Estimated by a model fitted to DFT

## rhombohedral LaAlO3, nearest-neighbor pair of a S_O substitution and barium in place of one aluminum atom
surrogate HSE06 results
remark: shallow levels aren't counted
transition level for +5/+3 relative to the VBM: 1.08 eV

## silicon, substitutional Bi atom next to vanadium in an interstitial position
ML-HSE results
complex binding energy (positive means attraction) for Bi_Si⁰ + vanadium_i⁰ → (Bi_Si–vanadium_i)⁰: 0.55 eV